Rough figures, taken from calculations and perturbed at random.

Turning to 1L-bismuth telluride/1L-tin monosulfide (remark: unreliable, as it has next to no gap; this method failed a lab check: barrier for holes), the approximate r2SCAN+rVV10 with HSE06 band edges band offset VBM(bottom layer) − VBM(top layer) amounts to about 0.26 eV.
The entry for 1L-hafnium nitride chloride/1L-tellurium dioxide (remark: this method failed a lab check: barrier for holes) records the approximate r2SCAN+rVV10 with HSE06 band edges band offset VBM(bottom layer) − VBM(top layer) as about 0.52 eV.
The approximate r2SCAN+rVV10 with HSE06 band edges value of the band offset VBM(bottom layer) − VBM(top layer) for 1L-magnesium bromide/1L-tin diselenide (remark: this method failed a lab check: barrier for holes) is about 1.30 eV.
Based on approximate r2SCAN+rVV10 with HSE06 band edges, the band offset VBM(bottom layer) − VBM(top layer) for MoSTe on MoTeSe (remark: this method failed a lab check: barrier for holes) is estimated at -1.44 eV.
Approximate r2SCAN+rVV10 with HSE06 band edges band offset VBM(bottom layer) − VBM(top layer) for 1L-MoSTe/1L-WSTe (remark: this method failed a lab check: barrier for holes): about -0.49 eV.
Question: For LaOCl on YOI (remark: this method failed a lab check: barrier for holes), what is the band offset VBM(bottom layer) − VBM(top layer) in approximate r2SCAN+rVV10 with HSE06 band edges? Answer: 0.59 eV.
Our approximate r2SCAN+rVV10 with HSE06 band edges estimate of the band offset VBM(bottom layer) − VBM(top layer) for 1L-zirconium trisulfide/1L-germanium diiodide (remark: this method failed a lab check: barrier for holes) is 0.7 eV.
If you need the band offset VBM(bottom layer) − VBM(top layer) for 1L-cadmium iodide/1L-platinum diselenide (remark: this method failed a lab check: barrier for holes), approximate r2SCAN+rVV10 with HSE06 band edges gives 1.18 eV.
Next is 1L-platinum ditelluride/1L-MoSTe (remark: this method failed a lab check: barrier for holes), where approximate r2SCAN+rVV10 with HSE06 band edges puts the band offset VBM(bottom layer) − VBM(top layer) at about -0.6 eV.
Question: For WTe2 on PtSeTe (remark: this method failed a lab check: barrier for holes), what is the band offset VBM(bottom layer) − VBM(top layer) in approximate r2SCAN+rVV10 with HSE06 band edges? Answer: about 0.12 eV.
In this work, the band offset VBM(bottom layer) − VBM(top layer) for 1L-molybdenum diselenide/1L-BiClTe (remark: this method failed a lab check: barrier for holes) at the approximate r2SCAN+rVV10 with HSE06 band edges level is 0.3 eV.
The approximate r2SCAN+rVV10 with HSE06 band edges data give the band offset VBM(bottom layer) − VBM(top layer) for 1L-WSSe/1L-Mo$_{0.5}$W$_{0.5}$S$_{2}$ (remark: this method failed a lab check: barrier for holes) as -0.99 eV.
For 1L-bismuth oxychloride/1L-hafnium diselenide (remark: this method failed a lab check: barrier for holes), the band offset VBM(bottom layer) − VBM(top layer) at the approximate r2SCAN+rVV10 with HSE06 band edges level of theory is 2.39 eV.
Modelling 1L-MoTeSe/1L-PtTeSe (remark: this method failed a lab check: barrier for holes) with approximate r2SCAN+rVV10 with HSE06 band edges, one finds that the band offset VBM(bottom layer) − VBM(top layer) is 0.09 eV.
Within the approximate r2SCAN+rVV10 with HSE06 band edges approximation, the band offset VBM(bottom layer) − VBM(top layer) for 1L-ZrSeS/1L-germanium selenide (remark: unreliable, as it has next to no gap; this method failed a lab check: barrier for holes) takes the value about 1.25 eV.
The value we adopt for the approximate r2SCAN+rVV10 with HSE06 band edges band offset VBM(bottom layer) − VBM(top layer) of AlOCl on MgI2 (remark: this method failed a lab check: barrier for holes) is about 2.01 eV.
For the band offset VBM(bottom layer) − VBM(top layer) for 1L-PtSeS/1L-tin monosulfide (remark: this method failed a lab check: barrier for holes), the approximate r2SCAN+rVV10 with HSE06 band edges value is 1.1 eV.
In this work, the band offset VBM(bottom layer) − VBM(top layer) for 1L-BiBrTe/1L-zirconium nitride bromide (remark: this method failed a lab check: barrier for holes) at the approximate r2SCAN+rVV10 with HSE06 band edges level is -1.7 eV.
